At the ML-DFT (r2SCAN) level, the ruthenium zinc silicide Ru₃ZnSi₂ (No. 65) shows a T_vis of a 10 nm film of 44.6 %.
According to ML-DFT (r2SCAN), Mg5F6In (Immm) has a T_vis of a 10 nm film of 69.4 %.
At the ML-DFT (r2SCAN) level, intermetallic Zr₄Pt₃Ni (No. 6) shows a T_vis of a 10 nm film of 23.4 %.
At the ML-DFT (r2SCAN) level, intermetallic HfCuGa (No. 62) shows a T_vis of a 10 nm film of 33.1 %.